Estimated by a model fitted to DFT

## Pm-3m ZrRh3(111) on P-3m1 SnS2(0001)
ML-estimated r2SCAN+rVV10 results
remark: this method failed a lab check: work of separation
ideal work of separation: 2.16 J/m²

## MgB-ended MgB2(10−14) covered by Ba(110)
ML-estimated r2SCAN+rVV10 results
remark: this method has passed no lab check, and failed one on pairs that react
ideal work of separation: 1.57 J/m²

## Gd2BiO2(001)/Cu2S(101) interface
ML-estimated r2SCAN+rVV10 results
remark: this method failed a lab check: work of separation
ideal work of separation: 2.65 J/m²

## Zr(10-11)/InAs(100) interface
ML-estimated r2SCAN+rVV10 results
remark: this method failed a lab check: work of separation
ideal work of separation: 2.96 J/m²

## Ti5Al2C3(0001)/CaPtO3(010) interface
ML-estimated r2SCAN+rVV10 results
remark: this method failed a lab check: work of separation
ideal work of separation: 5.81 J/m²

## NaBr(100)/PbCl2(100) interface
ML-estimated r2SCAN+rVV10 results
ideal work of separation: 0.19 J/m²

## Sc5Ge3(0001)/GdTaO4(010) interface
ML-estimated r2SCAN+rVV10 results
remark: this method failed a lab check: work of separation
ideal work of separation: 1.78 J/m²

## InVO4(010)/cubic C(111) interface
ML-estimated r2SCAN+rVV10 results
ideal work of separation: 2.65 J/m²

## PdCoO2(01-12)/BaSiO3(001) interface
ML-estimated r2SCAN+rVV10 results
remark: this method failed a lab check: work of separation
ideal work of separation: 0.76 J/m²

## BaMoO3(100)/SnF3(100) interface
ML-estimated r2SCAN+rVV10 results
remark: this method failed a lab check: work of separation
ideal work of separation: 1.85 J/m²

## Pt(110)/Bi2OS2(001) interface
ML-estimated r2SCAN+rVV10 results
remark: this method failed a lab check: work of separation
ideal work of separation: 1.88 J/m²

## CuAu3(110)/Mo5Si3(110) interface
ML-estimated r2SCAN+rVV10 results
ideal work of separation: 3.22 J/m²

## LiNbO2(0001)/BiNbO4(010) interface
ML-estimated r2SCAN+rVV10 results
ideal work of separation: 1.57 J/m²

## ThIr5(11-21)/YRh2(111) interface
ML-estimated r2SCAN+rVV10 results
ideal work of separation: 4.38 J/m²

## polar orthorhombic hafnia-type ZrO2(110) covered by Ni(111)
ML-estimated r2SCAN+rVV10 results
remark: this method failed a lab check: a work of adhesion's change between two substrates
ideal work of separation: 1.78 J/m²

## β-gallia-type Ga2O3(100) covered by Li(110)
ML-estimated r2SCAN+rVV10 results
remark: this method failed a lab check: a work of adhesion's change between two substrates
ideal work of separation: 1.5 J/m²

## TiO(20-1)/V3B4(001) interface
ML-estimated r2SCAN+rVV10 results
ideal work of separation: 5.55 J/m²

## Ca-ended CaTiO3(010) covered by Li(110)
ML-estimated r2SCAN+rVV10 results
remark: this method failed a lab check: a work of adhesion's change between two substrates
ideal work of separation: 1.02 J/m²

## NaTaO3(010) covered by TiAl(101)
ML-estimated r2SCAN+rVV10 results
remark: this method failed a lab check: a work of adhesion's change between two substrates
ideal work of separation: 0.96 J/m²

## P63/mmc Zn(0001) on Pnma Ir3Si4(100)
ML-estimated r2SCAN+rVV10 results
ideal work of separation: 2.09 J/m²

## Fm-3m NaCl(110) on P4mm BaTiO3(110)
ML-estimated r2SCAN+rVV10 results
ideal work of separation: 0.94 J/m²

## TmNiSb(110)/LaYO3(001) interface
ML-estimated r2SCAN+rVV10 results
ideal work of separation: 2.01 J/m²

## YIr2(100)/KPrO2(0001) interface
ML-estimated r2SCAN+rVV10 results
remark: this method failed a lab check: work of separation
ideal work of separation: 0.7 J/m²

## NiSi(011)/TiGe2(111) interface
ML-estimated r2SCAN+rVV10 results
ideal work of separation: 2.42 J/m²